formula  symmetry  system  method  remark  result
Co2Ge3  Pbcn, no. 60  Ge_Co + Co_Ge antisite pair, charge: 0  ML-r²SCAN  -  defect formation energy E_form of a closely spaced antisite pair 3.00 eV
Zn0.3125Cd0.6875Se/AlAs0.5625Sb0.4375 interface on Zn0.375Cd0.625Se(001)  -  -  ML-HSE06 + SOC  this method failed a lab check  E_c(second layer) - E_c(first layer) 0.88 eV
CaSi2GeRh  P-31m  -  ML-r²SCAN  -  estimated energy band gap 0.00 eV
Na7Ag3O2  I4/mmm, no. 139  neutral V_{Na} center, sodium-rich environment  ML-r²SCAN  -  formation energy 0.87 eV
MgBe5N4  R3m, no. 160  Be_{i} center  ML-DD-RSH-CAM  further charges may be stable  (1-/0) level relative to the valence band maximum 4.33 eV
CsLa3CCl6  C2/m  interstitial C  ML-DD-RSH-CAM  further charges may be stable  (0/1+) level relative to the valence band maximum 1.47 eV
Si–Te–S glass (25 at.% Si, 8 at.% Te and 67 at.% S)  -  -  an ML model of a learned potential  -  mass density 1.99 g/cm³
Mn3Ge  P63/mmc, no. 194  -  ML-r²SCAN  -  E_f -0.11 eV atom⁻¹
Mn2CrTeS2  Ibam, no. 72  -  ML-r²SCAN  -  average electron effective mass 2.09 m₀
CuZn2GaTe4  P2221, no. 17  H_{i} center  an ML model of the study of a defect (r2SCAN, against HSE06's band edges)  further charges may be stable  formation energy of the defect with the Fermi level at mid-gap, under growth conditions that favour it 1.93 eV
K3OsN3  Cmcm, no. 63  (0 4 1) facet  ML-r²SCAN  -  surface formation energy 0.39 J/m^2
Sc6PdIn5  Cmmm, no. 65  neutral V_{In} center, indium-rich environment  ML-GGA-PBEsol  -  formation energy 1.86 eV
Si7B5C7  Cm, no. 8  (1 1 0) facet, from the bulk band edges  ML-r²SCAN  -  VBM depth below vacuum 5.16 eV
crystalline MoZn on amorphous Al2O3  -  -  ML-r²SCAN  a learned potential made the glass; this method failed a lab check  eWF 4.16 eV
largely disordered Al3Ru/a-Al2O3  -  -  ML-r²SCAN  a learned potential made the glass; this method failed a lab check  eWF 3.63 eV
Lu3Cu4Ge4  Immm, no. 71  (1 2 1) facet  an ML model of the study of adsorption in HSE06 (starting from r2SCAN's structures)  -  energy of hydrogen adsorption with the Heyd–Scuseria–Ernzerhof (HSE06) functional -0.40 eV